Surrogate-model predictions.

According to ML-DFT-r2SCAN, PbCsI₃ (space group Pnma) has a static permittivity of 13.6.